A fitted model's guesses.

* Tl₄GeTe₃P₄O₂₀ (Pnna): ML-DFT-r2SCAN effective mass of electrons 1.37 m_0
* RbSr₅Ti₂NbN₈ (P2₁/c): ML-DFT-r2SCAN effective mass of electrons 0.87 m_0